Approximate values: calculated results with some random noise added.

For reference, the approximate dielectric-dependent hybrid with spin–orbit coupling hole barrier from the first layer into the second for the junction between β-Ga<sub>2</sub>O<sub>3</sub> and β-(In<sub>0.25</sub>Ga<sub>0.75</sub>)<sub>2</sub>O<sub>3</sub> grown on β-In<sub>0.25</sub>Ga<sub>1.75</sub>O<sub>3</sub>(−201) (remark: this method failed a lab check: barrier for holes) is -0.1 eV.
This section concerns the junction between CdZnO (Cd content 12.5%) and Mg<sub>0.125</sub>Cd<sub>0.1875</sub>Zn<sub>0.6875</sub>O grown on ZnO(10−10) (remark: this method failed a lab check: barrier for holes), whose hole barrier from the first layer into the second in approximate HSE06 with spin–orbit coupling is about 0.11 eV.
Note on the junction between AlAsSb (Sb content 37.5%) and InAlAs (In content 25%) grown on In<sub>0.25</sub>Al<sub>0.75</sub>As(001): hole barrier from the first layer into the second with approximate HSE06 with spin–orbit coupling is about 0.5 eV.
Next is GaSb/In0.25Ga0.75As0.375Sb0.625 on GaSb(110), where approximate HSE06 with spin–orbit coupling puts the hole barrier from the first layer into the second at about 0.24 eV.
Method: approximate HSE06 with spin–orbit coupling; property: hole barrier from the first layer into the second; structure: the junction between In<sub>0.375</sub>Al<sub>0.25</sub>Ga<sub>0.375</sub>As<sub>0.5</sub>Sb<sub>0.5</sub> and Al<sub>0.9375</sub>Ga<sub>0.0625</sub>As<sub>0.0625</sub>Sb<sub>0.9375</sub> grown on GaSb(001); value: 0.04 eV.
Question: For AgTa0.75Nb0.25O3/YScO3 on AgTa0.75Nb0.25O3(001), what is the hole barrier from the first layer into the second in approximate dielectric-dependent hybrid with spin–orbit coupling? Answer: about 0.9 eV.
As for the junction between K<sub>0.5</sub>Ag<sub>0.5</sub>NbO<sub>3</sub> and SrZrO<sub>3</sub> grown on KTaO<sub>3</sub>(001), the hole barrier from the first layer into the second with approximate dielectric-dependent hybrid with spin–orbit coupling comes out at 0.69 eV.
Note that the approximate HSE06 with spin–orbit coupling hole barrier from the first layer into the second for the junction between InAsP (P content 6.25%) and InP grown on In<sub>0.8125</sub>Al<sub>0.1875</sub>As(001) is 0.28 eV.
Question: For the junction between SrSnO<sub>3</sub> and Ba<sub>0.5</sub>Pb<sub>0.5</sub>Zr<sub>0.25</sub>Ti<sub>0.75</sub>O<sub>3</sub> grown on Ba<sub>0.5</sub>Pb<sub>0.5</sub>Zr<sub>0.25</sub>Ti<sub>0.75</sub>O<sub>3</sub>(001), what is the hole barrier from the first layer into the second in approximate dielectric-dependent hybrid with spin–orbit coupling? Answer: -1.61 eV.
Estimated hole barrier from the first layer into the second for the junction between AlGaAs (Al content 81.25%) and InAlP (In content 31.25%) grown on Al<sub>0.8125</sub>Ga<sub>0.1875</sub>As(001) (approximate HSE06 with spin–orbit coupling): 0.4 eV.
For the hole barrier from the first layer into the second for the junction between Ge and GaAs<sub>0.0625</sub>P<sub>0.75</sub>Sb<sub>0.1875</sub> grown on GaAs(110), the approximate HSE06 with spin–orbit coupling value is about 0.48 eV.
The predicted hole barrier from the first layer into the second for the junction between AlGaP (Al content 25%) and AlP grown on Al<sub>0.25</sub>Ga<sub>0.75</sub>P(001), using approximate HSE06 with spin–orbit coupling, is about 0.4 eV.
Question: For the junction between InAlAs (In content 62.5%) and AlAsSb (Sb content 50%) grown on InP(001), what is the hole barrier from the first layer into the second in approximate HSE06 with spin–orbit coupling? Answer: about -0.3 eV.
